The numbers that follow are not calculations or measurements: all are machine-learned estimates of what the specified method would give. Some random noise has been added.

What does ML-predicted HSE06 give for the neutral-pair binding energy (positive when the pair is more stable than its separate neutral parts) of a pair of adjacent defects in SiGe, ordered as zinc blende (the real alloy is random) comprising the S_i defect and substitutional Sn on the Si site? 0.6 eV.
Within ML-predicted HSE06, the pair binding energy (neutral charge states, negative if unbound) for Pd occupying one Si site with Mg on the Ge sublattice as its nearest neighbour in SiGe comes to 1.52 eV.
Using ML-predicted r2SCAN, we find that the relaxed interfacial work of separation for the Ag(111)-on-B-ended aluminium diboride-type TiB2(0001) interface carrying Ti impurities at 1.1e15 cm⁻² (remark: not checked against measurements) is 3.01 J/m2.
For an overlayer of Pt(111) on delafossite-type PdCoO2(01-12) with 6.8 atoms of S per square nanometre at the buried interface (remark: not checked against measurements), the work of separation after relaxation expected from ML-predicted r2SCAN is about 0.36 J/m2.
For Nb(110) in contact with TiAl-ended Ti3AlC(111) (antiperovskite structure) across an interface containing 1/4 ML of B (remark: this method has passed no lab check, and failed one on pairs that react), ML-predicted r2SCAN+rVV10 gives the relaxed adhesion energy (work per area to split the interface, minimized over which surface keeps the impurity) as about 5.0 J/m².
The segregation energy (energy change on moving the dopant from inside the semiconductor to its most stable interface site) for Al on a host lattice site located at the Si(111)/TiAl (L10) boundary (remark: an idealized interface), according to ML-predicted r2SCAN, is -1.4 eV.
As for the Bi(0001)/W-ended W2B(001) (CuAl2 structure) stack with 13.8 atoms of Zr per square nanometre between the layers (remark: not checked against measurements), the work of separation with ML-predicted r2SCAN comes out at 2.3 J/m2.
For a complex of substitutional C on the O site and Au substituting for Al at nearest-neighbour separation in α-Al2O3, the pair binding energy (energy of the isolated neutral defects minus that of the neutral pair) at the ML-predicted HSE06 level of theory is 2.2 eV.
With the ML-predicted r2SCAN+rVV10 functional, the interfacial work of separation (both surfaces relaxed, impurity retained by the one that binds it more strongly) for the Sn(100)/Al-ended 211 MAX-type V2AlC(0001) interface with C at 1.17 monolayer coverage (remark: this method has passed no lab check, and failed one on pairs that react) works out to 0.3 J/m².
ML-predicted HSE06 | the Be3SeV complex in Ge (remark: all defects neutral) | cumulative binding energy | about 4.44 eV
Our ML-predicted r2SCAN estimate of the relaxed separation work for the TiN(001)-on-NiGe(111) (MnP structure) interface carrying C at 11.0 atoms per nm² (remark: not checked against measurements) is 0.6 J/m².
The ML-predicted r2SCAN value of the segregation energy for the H_i defect at the buried interface of HfSi2-covered Ge(001) (remark: an idealized interface) is -1.4 eV.
The interstitial-to-cluster binding energy that ML-predicted HSE06 assigns to the complex formed when a single Nb interstitial joins a monovacancy with two Sb substituted in its first shell in Si (Fd-3m) (remark: all defects neutral) is 2.3 eV.
